Estimates for ideal, clean interfaces

Pmmn Ag3Sn(021) on P63/mmc V2AlC(0001); ML-estimated r2SCAN+rVV10; ideal work of separation 3.5 J/m^2
Pnma Ru2Si(001) on Fd-3m Si(110); ML-estimated r2SCAN+rVV10 (remark: this method failed a lab check: work of separation); ideal work of separation 4.59 J/m^2
cubic ScNiBi (100) grown on monoclinic lithium orthotantalate (001); ML-estimated r2SCAN+rVV10; ideal work of separation 1.16 J/m^2
Immm Nb3B4(101) on P42/mnm MnF2(100); ML-estimated r2SCAN+rVV10 (remark: this method failed a lab check: work of separation); ideal work of separation 1.67 J/m^2